Learned estimates of DFT results for real and hypothetical materials (not first-principles results).

When MgY on CdZnTe2(110) is calculated with ML-r2SCAN with HSE06 band edges (remark: this method failed a lab check), the electron barrier is 0.22 eV.
We ran ML-DFT (r2SCAN) on Ba16Be9I2Yb6Zn3 (space group C2/m, No. 12) and found that its shear modulus is 8.8 GPa.